{"compound": "AlAs0.0625P0.9375/Al0.4375Ga0.5625As on GaAs(001)", "method": "ML-HSE06 + SOC", "remark": "this method failed a lab check", "barrier height for electrons going from AlAs0.0625P0.9375 to Al0.4375Ga0.5625As [eV]": 0.7}
{"compound": "hexagonal Nb3Te4(10-10)/monoclinic ZrO2(11-1) interface", "method": "ML-r²SCAN+rVV10 with HSE06 band edges", "remark": "this method failed a lab check", "ΦBn [eV]": 0.9}
{"compound": "FeRhGa", "space_group": "I4mm", "system": "(001) surface", "method": "ML-r2SCAN meta-GGA", "E_ads(O) from r2SCAN [eV]": -0.2}
{"compound": "tetragonal BiOCl(001)/tetragonal ThOS(001) heterointerface", "method": "ML-r²SCAN+rVV10 with HSE06 band edges", "barrier height for holes going from BiOCl to ThOS [eV]": -1.9}
{"compound": "Cs3TaSb2As2P4O24", "space_group": "C2/m", "method": "ML-HSE06, on the structure from r²SCAN", "ε∞ (HSE06)": 2.7}
{"compound": "ZnGa4N4Se", "space_group": "R3m, #160", "method": "ML-HSE06+D3", "predicted band gap Eg [eV]": 2.0}
{"compound": "Be5Te3Se2", "space_group": "I-4m2", "method": "ML-r²SCAN+rVV10", "direction-averaged phonon thermal conductivity of the isotopically pure crystal at 300 K from the Boltzmann transport equation with r2SCAN [W m⁻¹ K⁻¹]": 57}
{"compound": "NaCuHfSe2S", "space_group": "Cmcm", "method": "ML-r2SCAN meta-GGA", "remark": "without LO-TO splitting", "highest optical phonon frequency at Γ [cm⁻¹]": 292}
{"compound": "LaCuZn4", "space_group": "P-6m2, #187", "method": "ML-r2SCAN meta-GGA", "shear modulus of elasticity [GPa]": 44}
{"compound": "KxNa1−xSbO3 (x = 0.5)/SrxPb1−xZrO3 (x = 0.5), coherently strained to (001)-oriented BaSnO3", "method": "an ML model of a dielectric-dependent hybrid + SOC", "remark": "this method failed a lab check", "barrier height for holes going from K0.5Na0.5SbO3 to Sr0.5Pb0.5ZrO3 [eV]": -1.1}
{"compound": "Cs2CdTiO4", "space_group": "Pmn21, #31", "method": "ML-HSE06 hybrid DFT", "predicted band gap Eg [eV]": 4.4}
{"compound": "Hf4Th5Zr6P8N12", "space_group": "Cmcm, #63", "method": "ML-r2SCAN meta-GGA", "bulk resistivity at room temperature [μΩ-cm]": 58}
{"compound": "Ca2Se2O7", "space_group": "Cm", "method": "ML-r2SCAN meta-GGA", "static dielectric constant": 8}
{"compound": "P2CuRh3", "space_group": "Cmmm, #65", "method": "ML-r2SCAN meta-GGA", "ωp [eV]": 4.1}
{"compound": "ScPtIrAl", "space_group": "F-43m", "method": "ML-r2SCAN meta-GGA", "bulk modulus K [GPa]": 189}
{"compound": "Ti2ZnB2CuAl2", "space_group": "P-4m2", "method": "ML-r2SCAN meta-GGA", "shear modulus of elasticity [GPa]": 107}
{"compound": "MgS0.375Se0.625/InAs0.3125P0.6875 on InP(001)", "method": "ML-HSE06 + SOC", "remark": "this method failed a lab check", "barrier height for holes going from MgS0.375Se0.625 to InAs0.3125P0.6875 [eV]": -1.7}
{"compound": "a-As–Te–Se (12 at.% As, 44 at.% Te and 44 at.% Se)", "method": "ML-r²SCAN+rVV10", "remark": "a learned potential made the glass", "energy of formation [eV per atom]": 0.1}
{"compound": "amorphous S41Ti34Y25 oxide", "method": "ML-r2SCAN meta-GGA", "remark": "a learned potential made the glass", "ΔEf [eV per atom]": -2.8}
{"compound": "Sc2Co3", "space_group": "Immm", "method": "ML-r2SCAN meta-GGA", "shear modulus of elasticity [GPa]": 50}
{"compound": "Li2MgMn3O8", "space_group": "P4332, #212", "method": "ML-r²SCAN+U", "effective mass (holes) [m_0]": 10}
{"compound": "Ag2Ga2Se3S", "space_group": "C2", "system": "(001) surface, from the bulk band edges", "method": "ML-HSE06 hybrid DFT", "IP [eV]": 6.1}
{"compound": "GaSi7H18Se6", "space_group": "P43212, #96", "method": "ML-r²SCAN+rVV10", "electron band mass [m_0]": 1.6}
{"compound": "CaTiO3", "space_group": "R-3c", "method": "ML-B3LYP", "formation energy from the elements [eV per atom]": -3.4}